Values estimated by a neural network for materials that may not exist (not simulated directly):

ML-r²SCAN with HSE06 band edges predicts that an O atom occupying a N lattice site in orthorhombic Hf2ZrN4 (Pnma) (remark: further charges may be stable) has a (0/1-) charge transition level above the VBM of 1.80 eV.

ML-r²SCAN with HSE06 band edges predicts that O vacancy in BaFeAtO6 (P312) (remark: further charges may be stable) has a (0/1-) charge transition level above the VBM of 1.84 eV.

ML-HSE06 gives interstitial O in Cu5GaO3S (Cmc21) (remark: further charges may be stable) a (0/1-) charge transition level above the VBM of 0.68 eV.

ML-r²SCAN with HSE06 band edges predicts that an Al atom occupying a Hf lattice site in orthorhombic Zn2HfO4 (Cmmm) (remark: further charges may be stable) has a (0/1-) charge transition level above the VBM of 0.99 eV.